Task: estimate the ML-HSE06 result for neodymium replacing calcium (NdCa) in calcium magnesium telluride Ca5MgTe6 [#12] (remark: further charges may be stable; 4f levels left out).
Answer: (+1/0) charge transition level above the VBM 2.3 eV

Task: estimate the ML-HSE06 result for a sulfur-on-copper antisite defect (SCu) in Sn2Cu2Tl3Al7Y6S26 [#2] (remark: further charges may be stable).
Answer: (+1/0) charge transition level above the VBM 0.8 eV

Q: What does ML-r2SCAN+rVV10 with HSE06 band edges give for Pr on Sr's site in SrY3Mg2Ag3Se9 [P-31m] (remark: further charges may be stable; 4f levels left out)?
A: The (+1/0) charge transition level above the VBM is 2.1 eV.

Q: What does ML-HSE06 give for N on O's site in Sr2CoTaO6 [Fm-3m] (remark: further charges may be stable)?
A: The (+1/0) charge transition level above the VBM is 1.5 eV.

Task: estimate the ML-HSE06 result for Cl on O's site in Ba3Sc4O9 [R-3m] (remark: further charges may be stable).
Answer: (+1/0) charge transition level above the VBM 4.4 eV

Task: estimate the ML-HSE06 result for an antimony-on-lanthanum antisite defect (SbLa) in La2SbN3 [#15] (remark: further charges may be stable).
Answer: (+1/0) charge transition level above the VBM 0.4 eV

Q: What does ML-HSE06 give for a fluorine monovacancy (VF) in KSbClF3 [#2] (remark: further charges may be stable)?
A: The (+1/0) charge transition level above the VBM is 3.1 eV.

Q: What does ML-r2SCAN with HSE06 band edges give for hafnium replacing indium (HfIn) in CaFe2O4-type In2SrO4 (remark: further charges may be stable)?
A: The (+1/0) charge transition level above the VBM is 3.5 eV.

Task: estimate the ML-r2SCAN+rVV10 with HSE06 band edges result for iodine replacing tellurium (ITe) in Rb2TeS4 [#14] (remark: further charges may be stable).
Answer: (+1/0) charge transition level above the VBM 1.0 eV

Task: estimate the ML-HSE06 result for arsenic replacing sulfur (AsS) in C3H9O3NS [#19] (remark: further charges may be stable).
Answer: (+1/0) charge transition level above the VBM 1.7 eV

Q: What does ML-HSE06 give for silicon replacing gallium (SiGa) in ordered Ga0.25Sc0.75N [#215] (remark: further charges may be stable)?
A: The (+1/0) charge transition level above the VBM is 3.3 eV.

Task: estimate the ML-HSE06 result for europium replacing hydrogen (EuH) in C10H12O3 [#2] (remark: further charges may be stable).
Answer: (+1/0) charge transition level above the VBM 2.6 eV

Task: estimate the ML-HSE06 result for interstitial H in MgCN2 [P63/mmc] (remark: further charges may be stable).
Answer: (+1/0) charge transition level above the VBM 2.6 eV

Task: estimate the ML-r2SCAN with HSE06 band edges result for an aluminum monovacancy (VAl) in scandium aluminum oxide Sc4Al2O9 [#14] (remark: further charges may be stable).
Answer: (+1/0) charge transition level above the VBM 1.7 eV

Q: What does ML-HSE06 give for S on Li's site in LiYS2 [I-42d] (remark: further charges may be stable)?
A: The (+1/0) charge transition level above the VBM is 1.4 eV.

Task: estimate the ML-r2SCAN with HSE06 band edges result for silicon replacing aluminum (SiAl) in aluminum nitride AlN [#136] (remark: further charges may be stable).
Answer: (+1/0) charge transition level above the VBM 5.1 eV

Q: What does ML-DD-RSH-CAM give for the copper interstitial (Cu_i) in silver vanadium oxide AgVO3 [#8] (remark: further charges may be stable)?
A: The (+1/0) charge transition level above the VBM is 2.3 eV.

Task: estimate the ML-r2SCAN with HSE06 band edges result for C on P's site in MgP2 [P43212] (remark: further charges may be stable).
Answer: (+1/0) charge transition level above the VBM 0.4 eV

Task: estimate the ML-r2SCAN with HSE06 band edges result for cobalt replacing oxygen (CoO) in Al11O15N [#1] (remark: further charges may be stable).
Answer: (+1/0) charge transition level above the VBM 2.8 eV

Task: estimate the ML-r2SCAN with HSE06 band edges result for Mo on Zn's site in ZnBeGe2N4 [I-4] (remark: further charges may be stable).
Answer: (+1/0) charge transition level above the VBM 3.1 eV

Task: estimate the ML-r2SCAN with HSE06 band edges result for a silicon-on-nitrogen antisite defect (SiN) in CdSiN2 [#33] (remark: further charges may be stable).
Answer: (+1/0) charge transition level above the VBM 1.6 eV

Q: What does ML-HSE06 give for Te on Ba's site in Ba3CdTe4 [Pmn21] (remark: further charges may be stable)?
A: The (+1/0) charge transition level above the VBM is 0.6 eV.

Q: What does ML-HSE06 give for C on O's site in La2MoO6 [I41/acd] (remark: further charges may be stable)?
A: The (+1/0) charge transition level above the VBM is 2.4 eV.

Q: What does ML-HSE06 give for fluorine replacing selenium (FSe) in ordered Mg0.6Hg0.4Se [#5] (remark: further charges may be stable)?
A: The (+1/0) charge transition level above the VBM is 1.7 eV.

Q: What does ML-r2SCAN+rVV10 with HSE06 band edges give for interstitial As in Zn3Cd5Sb5As5 [P-1] (remark: further charges may be stable)?
A: The (+1/0) charge transition level above the VBM is 0.2 eV.

Task: estimate the ML-r2SCAN with HSE06 band edges result for an americium monovacancy (VAm) in mercury americium zinc oxide HgAm2ZnO5 [#140] (remark: further charges may be stable).
Answer: (+1/0) charge transition level above the VBM 0.7 eV

Task: estimate the ML-r2SCAN with HSE06 band edges result for a vanadium-on-copper antisite defect in barium copper vanadium oxide BaCu2VO4 [#40] (remark: further charges may be stable).
Answer: (+1/0) charge transition level above the VBM 1.6 eV

Task: estimate the ML-HSE06 result for indium replacing germanium (InGe) in tin germanide Sn19Ge4 [#217] (remark: further charges may be stable).
Answer: (+1/0) charge transition level above the VBM 0.0 eV

Task: estimate the ML-r2SCAN+rVV10 with HSE06 band edges result for Si on Ga's site in GaAsO4 [Pnma] (remark: further charges may be stable).
Answer: (+1/0) charge transition level above the VBM 4.2 eV

Task: estimate the ML-r2SCAN+rVV10 with HSE06 band edges result for a sulfur-on-scandium antisite defect (SSc) in Sc4As2S3 [#164] (remark: further charges may be stable).
Answer: (+1/0) charge transition level above the VBM 0.4 eV

Task: estimate the ML-HSE06 result for zinc replacing yttrium (ZnY) in strontium yttrium fluoride SrYF5 [#15] (remark: further charges may be stable).
Answer: (+1/0) charge transition level above the VBM 1.0 eV

Q: What does ML-DD-RSH-CAM give for an oxygen monovacancy (VO) in Ba2Te3C5O18 [#2] (remark: further charges may be stable)?
A: The (+1/0) charge transition level above the VBM is 3.6 eV.